According to ML-r²SCAN+U and HSE06, Ac₂Co(SO₄)₂(TeO₃)₂ (P1̄) has a maximum polar-mode LO frequency ωLO of 1204 cm^-1.
At the ML-r2SCAN level, a neutral Lu vacancy in Lu2Sc2S3O3 (Cmmm) (Lu-rich) shows an unrelaxed E_form of 11.8 eV.
At the ML-r²SCAN+U+rVV10 shifted to the HSE06 gap level, Ni₂Ge(BO₃)₂ (R3̄) shows a refractive index at 589 nm of 2.05.
At the ML-r2SCAN level, Mn₂RhNiN (P4/mmm) shows a CIE L* of 78.1.